{"compound": "Fm-3m ThO2(110) on I4/mmm Sr4As2O(001), fit 3", "method": "ML-r²SCAN+rVV10", "remark": "this method failed a lab check", "work of separation W_sep [J/m2]": 1.1}